Surrogate-model predictions

ML-r2SCAN+rVV10 gives pyrite-type CuS2(100)/cubic Rb2O(111) (remark: this method failed a lab check: work of separation) an ideal work of separation of 0.61 J/m^2.

ML-r2SCAN+rVV10 predicts that the Cu(001)–MnP-type PdSi(011) interface (remark: this method has passed no lab check, and failed one on pairs that react) has an ideal work of separation of 2.8 J/m^2.

ML-r2SCAN+rVV10 predicts that the Ti(0001)–molybdenum disilicide-type WSi2(001) interface (remark: this method has passed no lab check, and failed one on pairs that react) has an ideal work of separation of 4.65 J/m^2.

ML-r2SCAN+rVV10 gives I4/mmm In(101) on Pbcn Mo2C(010) an ideal work of separation of 2.64 J/m^2.

ML-r2SCAN+rVV10 gives hexagonal Nb3S4(10-10)/monoclinic Pt3Si(10-1) an ideal work of separation of 1.88 J/m^2.

ML-r2SCAN+rVV10 gives orthorhombic BaB2Se6(001)/cubic Si(111) an ideal work of separation of 1.21 J/m^2.

ML-r2SCAN+rVV10 gives hexagonal Ta2GaC(0001)/hexagonal Nd(0001) an ideal work of separation of 3.28 J/m^2.

ML-r2SCAN+rVV10 predicts that orthorhombic ScGe(010)/tetragonal TaMoN(001) has an ideal work of separation of 1.65 J/m^2.